Estimated by a model fitted to DFT

Calculations on ZrTe2 (0001)/Pb (111) with estimated r2SCAN+rVV10 yield an interfacial work of separation of 0.55 J/m2.
With estimated r2SCAN+rVV10, we obtain for Pnnm RuAs2(001) on F-43m CuBr(110) an interfacial work of separation of 0.95 J/m2.
Calculations on TiS2 (0001)/HfSiO4 (100) with estimated r2SCAN+rVV10 yield an interfacial work of separation of 0.32 J/m2.
With estimated r2SCAN+rVV10, we obtain for BiF3 (101)/YF3 (101) an interfacial work of separation of 1.29 J/m2.
Calculations on MoO3 (100)/SnS2 (0001) with estimated r2SCAN+rVV10 yield an interfacial work of separation of 0.15 J/m2.
Calculations on Fm-3m LaS(100) on I-42m Cu2ZnSiTe4(001) with estimated r2SCAN+rVV10 (remark: this method failed a lab check: work of separation) yield an interfacial work of separation of 1.08 J/m2.
With estimated r2SCAN+rVV10, we obtain for Fe3Al2Si4 (021)/ErAs (100) an interfacial work of separation of 1.78 J/m2.
Calculations on Pd20Te7 (01-12)/RbF (100) with estimated r2SCAN+rVV10 (remark: this method failed a lab check: work of separation) yield an interfacial work of separation of 0.4 J/m2.
With estimated r2SCAN+rVV10, we obtain for YNi2 (110)/TaTe2 (20-1) an interfacial work of separation of 1.87 J/m2.
With estimated r2SCAN+rVV10, we obtain for Be (10-10)/MgTe (10-10) (remark: this method failed a lab check: work of separation) an interfacial work of separation of 0.89 J/m2.
Calculations on B2O3 (01−11) (trigonal boria structure) with a Co (0001) overlayer with estimated r2SCAN+rVV10 (remark: this method failed a lab check: a work of adhesion's change between two substrates) yield an interfacial work of separation of 0.57 J/m2.
Calculations on FeCo (110)/KYS2 (0001) with estimated r2SCAN+rVV10 (remark: this method failed a lab check: work of separation) yield an interfacial work of separation of 0.39 J/m2.